Machine-learning estimates, not calculations

ML-estimated HSE run on InGaZnO4 [P2/m], complex formed by a niobium atom occupying a gallium lattice site and a zinc vacancy, chemically ordered alloy finished: pair binding energy for p-type limit, E_F = E_v (isolated defects minus complex) = -0.77 eV
ML-predicted HSE run on m-HfO2, complex formed by a niobium atom occupying a hafnium lattice site and a lithium interstitial finished: pair binding energy for (Nb_Hf-Li_i)^+1 formed from Nb_Hf^0 + Li_i^+1 (isolated defects minus complex) = 0.18 eV